Learned estimates of DFT results (not first-principles results)

| Formula | Symmetry | Case | Theory | Result |
|---|---|---|---|---|
| Ca5Te4O | Immm | - | ML-HSE06 | predicted smallest direct gap including spin–orbit coupling (SOC) 2.18 eV |
| Zn4V6O19 | I23 | - | ML-r2SCAN | universal elastic anisotropy index 0.76 |
| Na2WO4 | Fd-3m | at 300 K | ML-r2SCAN | four-phonon percentage of the total scattering rate of heat-carrying phonons 11.5 |
| Ga3Pd7 | C2/m | - | ML-r2SCAN | Im ε_inter at ħω = 2 eV 22.4 |